Predictions of a model fitted to DFT for known or invented materials:

- BiGeAsO6 [P312], Ge-on-Bi antisite defect: ML-r2SCAN with HSE06 band edges (remark: further charges may be stable) transition level above valence band (+1/0) 1.90 eV
- InP (indium phosphide) [P6_3mc], O substitutional on P: ML-DD-RSH-CAM (remark: further charges may be stable) transition level above valence band (+1/0) 1.17 eV
- K4CaP14 [P1], Ca-on-P antisite defect: ML-HSE (remark: further charges may be stable) transition level above valence band (+1/0) 1.29 eV
- Bi4Zr3O12 [Pc], Zr-on-Bi antisite defect: ML-r2SCAN with HSE06 band edges (remark: further charges may be stable) transition level above valence band (+1/0) 3.36 eV